Estimates, from a fitted model

Each compound, then its ML-estimated volume per atom V₀ [Å³/atom]
R-3m Na2CuMo2O8 | 13.72
K2ClFeI2O12 | 15.80
NbNa2S3 (niobium sodium sulfide) | 20.5
SrZn2Te3 (strontium zinc telluride) | 29.8
La2LuTaO7 | 14.17
Ca4GaCN5 | 14.62
Eu2P3H3O9 | 13.10
H8Si3S3N3 | 14.06
La2MnNiO6Pb0.09Hg0.01 | 11.74
Pr9Re5O5 (praseodymium rhenium oxide) | 21.2
Cs3Gd3Zr2Hg3O13 | 17.41
Al6MoO12 (aluminum molybdenum oxide) | 10.28
Ta0.95I0.05PO5 (P21/c, No. 14) | 14.32
Cs2TlCrF6 | 19.39
KNdP2H2CO7 | 12.90
Rh3AlN (rhodium aluminum nitride) | 12.12
Cs2SSbBr3O4 | 27.0
Ba2.9Pb0.1CaRu2O9 | 14.57
NdInAs (neodymium indium arsenide) | 25.4
ordered Cs0.4Rb0.6SbS2 | 31.1
TiFe2Rh intermetallic (Fm-3m, No. 225) | 13.13
YbNO4 | 11.91
SrTi8Ca7O24 | 11.33
AlAgGe (aluminum silver germanide) | 18.06
Ba2P5Cu6 | 17.49
Co3Sb6Al4O24 | 10.62
KSmCdS3 (potassium samarium cadmium sulfide) | 26.2
Li2WBr6 (lithium tungsten bromide) | 25.8
Sr8C4N7Cl9 | 21.6
Be0.2Mg0.8O (beryllium magnesium oxide) | 8.90
TbSiGa3 | 18.87
SiAsH3O3F6 | 11.45